Surrogate-model predictions for known or invented materials (not simulated directly).

We ran ML-r2SCAN+rVV10 with HSE06 band edges on a film of P6₃/mmc molybdenum diselenide (0001) on Fm-3m xenon(100) and found that its valence offset (film less substrate) is 2.78 eV.
We ran ML-r2SCAN+rVV10 with HSE06 band edges on a film of P2₁2₁2₁ arsenic pentoxide (100) on F-43m aluminum antimonide (111)B and found that its valence offset (film less substrate) is -3.38 eV.